| compound | space group | theory | result |
|---|---|---|---|
| Cu2HgGeTe3S | Cm, monoclinic | ML-r²SCAN | density of electronic states at ε_F 0.0134 per eV per atom |
| Gd3MoO7 | Cmcm, orthorhombic | ML-r2SCAN+U shifted to the HSE06 gap | real refractive index (589 nm) 2.34 |
| Au3Pt13Cu2 | P31m, trigonal | ML-r²SCAN | largest atomic magnetic moment 0.232 μ_B |
| In2Ag2TeSe3 | P-1, triclinic | ML-r2SCAN+rVV10 | vibrational free energy F_vib at T = 200 K -19.7 meV atom⁻¹ |
| Sc2IrZr | P4/mmm, tetragonal | ML-r²SCAN | R at λ = 650 nm 57.4 % |
| YSb3 | R-3m, rhombohedral | ML-r²SCAN | ε_2^inter(3 eV) 17.8 |
| Be3CdP2S8 | P1 | ML-HSE | double refraction 0.126 |
| La4Lu7Al4Au | P42/m, tetragonal | ML-r²SCAN | real relative permittivity (n² − k²) at 633 nm -4.8 |
| ScCrPdGa | F-43m, cubic | ML-r²SCAN | real relative permittivity (n² − k²) at 633 nm 2.1 |
| Na4GeSe4 | C2/m, monoclinic | ML-r²SCAN | predicted smallest direct gap including spin–orbit coupling (SOC) 2.07 eV |
| CaMn3Cr8Cu2O24 | R-3m, rhombohedral | ML-r2SCAN+U | saturation magnetisation μ_0M_s 0.700 T |
| Sc7ZrO4 | R3m, rhombohedral | ML-r²SCAN | D(E_F) 0.468 per eV per atom |